Surrogate-model predictions

- zinc-blende GaAs, Te at a site normally held by As in the first coordination shell of an extra C atom between lattice sites: ML-estimated HSE06 (remark: shallow levels aren't counted) energy of the +1/0 transition below the conduction band bottom 0.62 eV
- alpha-GaN, substitutional Zn on the Ga site with substitutional Mn on the Ga site as its nearest neighbour: ML-estimated HSE06 (remark: shallow levels aren't counted) CBM-referenced depth of ε(0/-1) 1.87 eV
- zinc-blende GaP (F-43m), N on P's site next to interstitial Cr: ML-predicted HSE06 (remark: shallow levels aren't counted) ε(0/-1) measured down from the conduction band edge 0.08 eV
- rutile GeO2, complex of zinc in place of one germanium atom and a V_Ge vacancy: surrogate HSE06 (remark: shallow levels aren't counted) charge transition level (-5/-6) below the conduction band minimum 0.84 eV